Surrogate-model predictions

estimated r2SCAN+rVV10 predicts that a CsCl-type YbIn(110)/hexagonal BN(0001) stack (remark: this method failed a lab check: work of separation) has a work of separation of 0.55 J/m².

estimated r2SCAN+rVV10 predicts that a cubic RuAl(111)/hexagonal ZnS(0001)A stack (remark: this method failed a lab check: work of separation) has a work of separation of 2.24 J/m².

estimated r2SCAN+rVV10 predicts that an orthorhombic Pd3B(001)/D022 NbGa3(112) stack has a work of separation of 3.01 J/m².

estimated r2SCAN+rVV10 predicts that a fluorite-type PrH2(110)/monoclinic ZrSe3(001) stack (remark: this method failed a lab check: work of separation) has a work of separation of 1.4 J/m².